Provenance: each value below was estimated by a machine-learned model emulating the named method, and none was calculated or measured. Some random noise has been added.

Within estimated HSE06, the binding energy (positive if they attract) (between neutral defects) for a defect pair of a Cr-for-Si substitution and an Au interstitial defect in zinc-blende Si0.5Ge0.5 (alloy with ordered site occupancy) comes to 2.5 eV.
Modelling interstitial Al next to interstitial H in diamond-cubic Ge (Fd-3m) with estimated HSE06, one finds that the E_bind for neutral pair from neutral constituents (positive if bound) is about 1.60 eV.
The estimated HSE06 prediction for the pair binding energy (neutral defects, positive = bound) of the Mg-Pd pair (Mg_{Hf}–Pd_{Hf}) in ferroelectric orthorhombic HfO2 is 1.1 eV.
Density functional theory with estimated HSE06 puts the binding energy of the complex (> 0 is attractive) for neutral defects for Mg on Zn's site next to vanadium on Zn's site in ZnTe (F-43m) at 0.5 eV.
Result for Ru at the Ge position paired with an O interstitial in zinc-blende Si0.5Ge0.5 (alloy with ordered site occupancy), estimated HSE06 level, binding energy (positive if they attract) (between neutral defects): 0.4 eV.
